Estimates for ideal, clean interfaces

crystal & theory & remark & work of separation [J/m²] \\
\hline
monoclinic CuAl(10-1)/rhombohedral PdCoO2(0001) stack & estimated r2SCAN+rVV10 & - & 4.76 \\
triclinic Mg2V2O7(001)/cubic ZnTe(110) stack & estimated r2SCAN+rVV10 & - & 0.29 \\
hexagonal ZrNi3(0001)/tetragonal BaTe3(100) stack & estimated r2SCAN+rVV10 & this method failed a lab check: work of separation & 2.24 \\
P42/n Hf3Ge(100) on F-43m ZnS(110) & estimated r2SCAN+rVV10 & this method failed a lab check: work of separation & 2.31 \\
chalcopyrite CaGeN2(001)/hexagonal GaN(11-20) stack & estimated r2SCAN+rVV10 & - & 2.56 \\
body-centered cubic Ta(100)/cubic Mg2Ge(110) stack & estimated r2SCAN+rVV10 & this method failed a lab check: work of separation & 2.41 \\
tetragonal ScVO4(101)/cubic NaF(100) stack & estimated r2SCAN+rVV10 & - & 0.75 \\
Cmcm Zr3AlN(001) on Fm-3m Pt(110) & estimated r2SCAN+rVV10 & - & 5.5 \\
I41md NbP(001) on P42/mnm TiO2(100) & estimated r2SCAN+rVV10 & this method failed a lab check: work of separation & 2.22 \\
cubic LuRh2(110)/cubic GaP(110) stack & estimated r2SCAN+rVV10 & this method failed a lab check: work of separation & 2.94 \\
rhombohedral RbLaS2(10-11)/rhombohedral RbHoSe2(10-11) stack & estimated r2SCAN+rVV10 & - & 1 \\
P21/m Ir4Si5(10-1) on P63/mmc Li3P(0001) & estimated r2SCAN+rVV10 & this method failed a lab check: work of separation & 1.45 \\
tetragonal WSi2(101)/orthorhombic ThSe2(001) stack & estimated r2SCAN+rVV10 & this method failed a lab check: work of separation & 1.33 \\
Cmcm ZrSi(111) on Fm-3m NaF(100) & estimated r2SCAN+rVV10 & this method failed a lab check: work of separation & 0.59 \\
R3c BaB2O4(11-20) on Fm-3m BaF2(111) & estimated r2SCAN+rVV10 & - & 0.64 \\
orthorhombic Pt3Ge2(100)/delafossite PtCoO2(0001) stack & estimated r2SCAN+rVV10 & - & 4.62 \\